Estimated by a model fitted to DFT

Task: estimate the ML-HSE06 result for the C_S-In_Mo pair in 2H-MoS2 (space group P63/mmc) (remark: shallow levels aren't counted).
Answer: -1/-2 level, VBM-referenced 0.58 eV

Task: estimate the ML-HSE06 result for a vacancy of In next to interstitial Cr in bixbyite In2O3 (remark: shallow levels aren't counted).
Answer: +3/+1 charge-state transition energy above the VBM 0.66 eV